Surrogate-model predictions

## C-type Y2O3, nearest-neighbor pair of interstitial O and an extra, interstitial Cu atom
estimated HSE06 results
equilibrium binding energy at mid-gap: 0.79 eV

## corundum (Al2O3), Y replacing an Al atom next to a Co interstitial
estimated HSE06 results
binding energy of the pair in charge state 0: 0.48 eV

## rock-salt MgO, Fe_Mg substitution paired with titanium in place of one magnesium atom
ML-estimated HSE06 results
binding energy for Fe_Mg(0) + Ti_Mg(0) → Fe_Mg–Ti_Mg(0): 0.28 eV

## cubic ZnSe, Mg on Zn's site next to Zn on Se's site
ML-predicted HSE06 results
pair binding energy at total charge -1: 0.2 eV

## wurtzite BeO [P63mc], In_Be-V_Be pair
ML-estimated HSE06 results
complex binding energy for total charge 0: 1.41 eV

## HfZrO4 [Pc], C on O's site next to Lu on Zr's site, an ordered alloy
estimated HSE06 results
binding energy with the Fermi level at the host's own trapped hole's level: 0.84 eV

## zinc-blende ZnTe, nearest-neighbor pair of titanium on the zinc site and aluminum replacing a zinc atom
ML-HSE06 results
binding energy associated with Al_Zn(+1) + Ti_Zn(+2) → Al_Zn–Ti_Zn(+3): -0.54 eV

## silicon, V_Si-Co_i pair
ML-estimated HSE06 results
binding energy for all-neutral constituents: 2.11 eV

## zircon-type HfSiO4, hafnium vacancy beside a Sn_Si substitution
ML-estimated HSE06 results
binding energy (positive if they attract) (Sn_Si(-2) + v_Hf(-4) → Sn_Si–v_Hf(-6)): -1.26 eV

## diamond, H_i defect next to In occupying one C site
ML-estimated HSE06 results
energy lowering upon pairing, In_C(-1) + H_i(0) → In_C–H_i(-1): -0.05 eV

## wurtzite GaN [P63mc], La_Ga substitutional defect paired with an extra H atom between lattice sites at nearest-neighbour distance
estimated HSE06 results
binding energy in the neutral charge state: 0.66 eV

## monoclinic HfO2, H atom at an interstitial site beside a Ti atom occupying a Hf site
ML-predicted HSE06 results
pair binding energy for a Fermi level at the conduction band's bottom: -0.36 eV

## zinc-blende GaAs [F-43m], As at a site normally held by Ga adjacent to the Cl_i defect
ML-estimated HSE06 results
binding energy when E_F lies at the valence band's top: -0.14 eV

## In0.5Ga0.5As, with In and Ga in alternate (001) planes (the real alloy is mostly random), complex of Sc at a site normally held by In and Ti on the In sublattice at nearest-neighbour separation
ML-predicted HSE06 results
fixed-charge binding energy for Sc_In(0) + Ti_In(+1) → Sc_In–Ti_In(+1): -0.02 eV

## Ge-I, nearest-neighbor pair of interstitial Be and substitutional P on the Ge sublattice
ML-predicted HSE06 results
binding energy (positive if they attract) (P_Ge(+1) + Be_i(0) → P_Ge–Be_i(+1)): 0.46 eV

## zinc-blende GaSb, substitutional nitrogen on the antimony sublattice beside beryllium replacing a gallium atom
surrogate HSE06 results
binding energy (positive if they attract) (Be_Ga(-1) + N_Sb(0) → Be_Ga–N_Sb(-1)): 0.01 eV

## wurtzite AlN [P63mc], Fe-on-Al substitution and Ni at an interstitial site on neighbouring sites
surrogate HSE06 results
binding energy of the complex formed via Fe_Al(0) + Ni_i(+2) → Fe_Al–Ni_i(+2): 0.21 eV

## bixbyite Sc2O3, complex of C replacing an O atom and a Zn_Sc substitution
estimated HSE06 results
binding energy (attraction positive) for C_O(+2) + Zn_Sc(-1) → C_O–Zn_Sc(+1): 2.28 eV

## anatase TiO2 [I41/amd], fluorine substituting for oxygen paired with interstitial lithium
ML-predicted HSE06 results
binding energy at E_F = the conduction band's bottom: -0.1 eV

## β-Ga2O3, Hf on Ga's site next to Re on Ga's site
estimated HSE06 results
energy lowering upon pairing, Hf_Ga(+1) + Re_Ga(+1) → Hf_Ga–Re_Ga(+2): -0.29 eV

## cubic BN, Ti on B's site next to a vacancy of B
estimated HSE06 results
energy lowering upon pairing, Ti_B(+1) + v_B(0) → Ti_B–v_B(+1): 1.05 eV

## SiGe, ordered as zinc blende (the real alloy is random), H at a site normally held by Si and substitutional O on the Ge site side by side
ML-HSE06 results
binding energy (positive if they attract) (H_Si(-1) + O_Ge(+2) → H_Si–O_Ge(+1)): 1.95 eV

## 4H-SiC, Br on Si's site next to P on C's site
ML-predicted HSE06 results
binding energy for Br_Si(0) + P_C(+1) → Br_Si–P_C(+1): 0.78 eV

## bixbyite In2O3 [Ia-3], Fe_In substitution next to a S_O substitution
surrogate HSE06 results
binding energy when E_F lies at the host's own trapped hole's level: 0.53 eV